ML estimates (not calculations)

ML-r²SCAN+rVV10 run on monoclinic CoNi2 (C2/m, no. 12) finished: volume-specific absorption cross-section σ_abs/V of a small sphere in H₂O (400–700 nm) = 12.7 μm²/μm³
ML-r2SCAN run on orthorhombic Sr2Pt5Au5 (Pmmm, no. 47) finished: volume-specific absorption cross-section σ_abs/V of a small sphere in H₂O (400–700 nm) = 16.7 μm²/μm³